Properties predicted by machine learning for real and hypothetical materials.

compound & space group & functional & C$_{44}$ [GPa] \\
\hline
rhombohedral NdSnTe & R32, rhombohedral & ML-r2SCAN+rVV10 & 34.1 \\